Wherever a method is named below, the value is a machine-learned estimate of what it would give, not a calculation or measurement. Some random noise has been added.

Note on Al(001) on VN(001) with Al at 0.60 monolayer coverage between them (remark: this method has passed no lab check, and failed one on pairs that react): interfacial work of separation with surrogate r²SCAN+rVV10 is about 1.5 J m-2.
The surrogate r²SCAN+rVV10 relaxed separation energy per unit area for the Au(001)/bixbyite-type In2O3(110) stack with a sheet density of 2.8e14 B atoms per cm² between the layers (remark: this method failed a lab check: a work of adhesion's change between two substrates) is 0.8 J m-2.
We consider TiC(001) coated with Sr(001), with C at 2/3 monolayer coverage at the boundary (remark: not checked against measurements), for which the surrogate r2SCAN interfacial work of separation is about 1.54 J m-2.
Here the relaxed separation work for Ni(111)/baddeleyite-type HfO2(001) with 12.6 O atoms per square nanometre between film and substrate (remark: not checked against measurements) is given by surrogate r2SCAN as 0.7 J m-2.
Surrogate r²SCAN+rVV10 relaxed separation energy per unit area for the In(101)/SrMoO3(110) boundary decorated with Cr impurities at 1.1e15 cm⁻² (remark: this method has passed no lab check, and failed one on pairs that react): 2.54 J m-2.
Modelling Ni(001) on baddeleyite-type HfO2(001) with 11.4 atoms of O per square nanometre between them (remark: this method failed a lab check: a work of adhesion's change between two substrates) with surrogate r²SCAN+rVV10, one finds that the relaxed film-substrate work of separation is about 0.4 J m-2.
Method: surrogate r²SCAN+rVV10; property: work of separation (relaxed separated slabs minus the joined interface, per unit area, with the impurity on its preferred side); structure: Sn(100) deposited over B at an areal density of 6.2 nm^-2 on CoSi(110) (remark: this method has passed no lab check, and failed one on pairs that react); value: about 1.2 J m-2.
In the surrogate r2SCAN description of the Ir(111)/Pd2Si(0001) boundary decorated with O at 0.38 monolayer coverage (remark: not checked against measurements), the work of separation (relaxed, with the impurity staying on whichever surface gives the lower energy) is 1.4 J m-2.
Surrogate r2SCAN interfacial work of separation for the Pt(111)/B-ended ReB2(0001) stack with S at an areal density of 5.9 nm^-2 between the layers (remark: not checked against measurements): about 0.01 J m-2.
Property: relaxed separation work (lower of the values for leaving the impurity on the film or on the substrate); system: the Rh(111)-on-PtCoO2(01-12) interface carrying 8.7e14 atoms/cm² of B (remark: this method has passed no lab check, and failed one on pairs that react); surrogate r²SCAN+rVV10 value: 3.57 J m-2.
Note on W(110) on Sc2O3(110) with Cr at an areal density of 8.8 nm^-2 trapped beneath the film (remark: not checked against measurements): film-substrate work of separation (including relaxation, with the impurity remaining on the surface where it is more stable) with surrogate r2SCAN is 2.39 J m-2.
Entry for Ti(0001) deposited over 0.62 ML of S on LaScO3(010) (remark: not checked against measurements): surrogate r2SCAN work of separation (relaxed separated slabs minus the joined interface, per unit area, with the impurity on its preferred side) = 1.4 J m-2.
According to surrogate r²SCAN+rVV10, the interfacial work of separation (both surfaces relaxed, impurity retained by the one that binds it more strongly) for a film of Mg(0001) on Sc2O3(110) with an amount of F equivalent to 0.53 ML at the interface (remark: this method failed a lab check: a work of adhesion's change between two substrates) equals 1.1 J m-2.
